Machine-learning estimates, not calculations

We ran ML-estimated HSE06 on a complex of an interstitial Na atom and substitutional Y on the Mo site at nearest-neighbour separation in bulk 2H-MoS2 and found that its binding energy (positive if they attract) (Fermi level at the conduction band's bottom) is 0.82 eV.
We ran estimated HSE06 on Mo on C's site next to interstitial vanadium (V, which isn't a vacancy) in 4H-SiC in P63mc and found that its pair binding energy (energy cost of separating the pair) for Mo(C)⁰ + vanadium(i)⁺¹ → (Mo(C)–vanadium(i))⁺¹ is 1.32 eV.
We ran ML-predicted HSE06 on a N atom occupying an O site next to a Ni interstitial in polar orthorhombic HfO2 and found that its binding energy (positive if they attract) (N_O(-1) + Ni_i(-2) → N_O–Ni_i(-3)) is 0.07 eV.
When interstitial Cd, q = +2 in ZrO2 (monoclinic) is calculated with ML-predicted r2SCAN, the migration enthalpy is 2.3 eV.